Surrogate-model predictions

wurtzite GaN in P63mc, Ti on Ga's site next to interstitial Be
functional: estimated hybrid DFT (HSE06)
pair binding energy ((Ti_Ga–Be_i)[3+] formed from Ti_Ga[1+] + Be_i[2+], isolated defects minus complex): -0.85 eV

β-Ga2O3 in C2/m, monoclinic, iron-for-gallium substitution adjacent to a fluorine interstitial defect
functional: ML-estimated hybrid DFT (HSE06)
pair binding energy ((Fe_Ga–F_i)[2-] formed from Fe_Ga[1-] + F_i[1-], isolated defects minus complex): -0.13 eV